Formula, Symmetry, Functional, mh* [m_0]
MoH9Ir3F24, P21, ML-r2SCAN+rVV10, 31.0
Mo2TeS7, P1, ML-r2SCAN+rVV10, 2.57
Ba2ZnBr6, C2/m, ML-r2SCAN+U+rVV10, 1.61
TiCdTeO6, P-31c, ML-DFT (r2SCAN), 3.7